Surrogate-model predictions

surrogate r2SCAN+rVV10 run on Y3Ge4(001) [Cmcm] covered by Sn(110) [I4_1/amd] finished: ideal work of separation = 1.51 J/m^2
surrogate r2SCAN+rVV10 run on Cu(110) [Fm-3m] covered by NbPd3(001) [I4/mmm] finished: ideal work of separation = 3.69 J/m^2
surrogate r2SCAN+rVV10 run on interface between Pt(111) and YSi(111) (remark: this method has passed no lab check, and failed one on pairs that react) finished: ideal work of separation = 3.97 J/m^2
surrogate r2SCAN+rVV10 run on BeAl2O4(100) [Pnma] covered by Mg3Sb2(10-11) [P-3m1] finished: ideal work of separation = 2.02 J/m^2
surrogate r2SCAN+rVV10 run on YGe3(010) [Cmcm] covered by ZrRh3(110) [Pm-3m] finished: ideal work of separation = 4.42 J/m^2
surrogate r2SCAN+rVV10 run on RbErS2(0001) [R-3m] covered by CoGa(110) [Pm-3m] (remark: this method failed a lab check: work of separation) finished: ideal work of separation = 0.33 J/m^2
surrogate r2SCAN+rVV10 run on Sb2Te3(0001) [R-3m] covered by BaSnF6(11-20) [R-3] finished: ideal work of separation = 0.24 J/m^2
surrogate r2SCAN+rVV10 run on RbBr(100) [Fm-3m] covered by Ta3Al2C(100) [P4_132] (remark: this method failed a lab check: work of separation) finished: ideal work of separation = 0.77 J/m^2
surrogate r2SCAN+rVV10 run on P63/m Ti3Se4(10-10) on C2/m NbAs2(20-1) finished: ideal work of separation = 1.54 J/m^2
surrogate r2SCAN+rVV10 run on CoAl(110) [Pm-3m] covered by SrTl(110) [Pm-3m] finished: ideal work of separation = 2.18 J/m^2
surrogate r2SCAN+rVV10 run on HfH2(112) [I4/mmm] covered by Hf(0001) [P6_3/mmc] finished: ideal work of separation = 3.04 J/m^2
surrogate r2SCAN+rVV10 run on CaAg(001) [Cmcm] covered by HoTl(110) [Pm-3m] finished: ideal work of separation = 1.6 J/m^2
surrogate r2SCAN+rVV10 run on SrZrO3(110) [Pm-3m] covered by MgAl2O4(110) [Fd-3m] finished: ideal work of separation = 2.89 J/m^2
surrogate r2SCAN+rVV10 run on TaBO4(110) [I4_1/amd] covered by Y2BiO2(001) [I4/mmm] (remark: this method failed a lab check: work of separation) finished: ideal work of separation = 2.11 J/m^2
surrogate r2SCAN+rVV10 run on SrCu2O2(100) [I4_1/amd] covered by Ti5Se4(100) [I4/m] (remark: this method failed a lab check: work of separation) finished: ideal work of separation = 0.76 J/m^2
surrogate r2SCAN+rVV10 run on Al(110) [Fm-3m] covered by Nb21S8(110) [I4/m] finished: ideal work of separation = 3.89 J/m^2